Values estimated by a neural network for possibly hypothetical materials.

According to ML-DFT-HSE06, Cs4Pu3HfN8 (R-3m) has a predicted band gap of 0.12 eV.
According to ML-HSE06 with spin-orbit coupling, AgHgZnAlTe4 (I-4) has a predicted band gap of 1.25 eV.